# Machine-learning estimates (not calculations)

Calculations on Pt4Zn3Ge in R-3m with ML-r²SCAN yield a ħω_p of 6.50 eV. Calculations on Zn₃AgMg₄ in R-3m with ML-r²SCAN yield a ħω_p of 7.96 eV. Calculations on Zr2Hf3Si4 in Pnma with ML-r²SCAN yield a ħω_p of 2.42 eV. With ML-r²SCAN, we obtain for ZnRhTi₄ in P1 a ħω_p of 2.13 eV. Calculations on Y4Ge5Ir2CCl2 in Imma with ML-r²SCAN yield a ħω_p of 2.14 eV. Calculations on InFe₂La₂ in Cmmm with ML-r²SCAN yield a ħω_p of 2.88 eV. Calculations on Zn₄Hf₃Ir in P4/mmm with ML-r²SCAN yield a ħω_p of 3.02 eV. With ML-r²SCAN, we obtain for InZrAg₂ in Fm-3m a ħω_p of 4.82 eV. Calculations on AuRhReIn₅ in Cc with ML-r²SCAN yield a ħω_p of 2.88 eV. With ML-r²SCAN, we obtain for Ni₂TiMg₃ in Fd-3m a ħω_p of 2.59 eV. Calculations on BaSr5Ga7Cu2Sn in I4/mcm with ML-r²SCAN yield a ħω_p of 2.29 eV. Calculations on Ta₃ZrCa₄As₈ in R-3m with ML-r²SCAN yield a ħω_p of 3.45 eV. Calculations on NiBa₂N in Cmcm with ML-r2SCAN+rVV10 yield a ħω_p of 2.53 eV. Calculations on Ir₃Ru₃Cr₂ in P-31m with ML-r²SCAN yield a ħω_p of 5.55 eV. Calculations on ZnZrHf₄ in P4/mmm with ML-r²SCAN yield a ħω_p of 3.96 eV. With ML-r²SCAN, we obtain for Al₂AgIr₂NiTi₂ in P-4m2 a ħω_p of 3.31 eV. With ML-r²SCAN, we obtain for Sr2Pt5Cu12 in R-3m a ħω_p of 3.78 eV. Calculations on Bi₂GaZr in P4/mmm with ML-r2SCAN+rVV10 yield a ħω_p of 6.22 eV. Calculations on NaIrB in Amm2 with ML-r²SCAN yield a ħω_p of 3.74 eV. Calculations on CrMo₄W₇ in P1 with ML-r²SCAN yield a ħω_p of 5.55 eV. Calculations on Pt₄Y₃Ge₂ in C2/m with ML-r²SCAN yield a ħω_p of 3.68 eV. Calculations on BaScGe in P4/nmm with ML-r2SCAN+rVV10 yield a ħω_p of 1.39 eV. Calculations on Ga₃Ho₄Ge in Pmm2 with ML-r2SCAN, from the Fermi surface yield an average plasma frequency of 3.13 eV. Calculations on GaCu₅La₁₂ in Immm with ML-r²SCAN yield a ħω_p of 1.84 eV.